Estimated by a model fitted to DFT

WSe2 (space group P63/mmc), +1 state of interstitially diffusing Cr, bulk 2H; estimated HSE06; migration energy 0.92 eV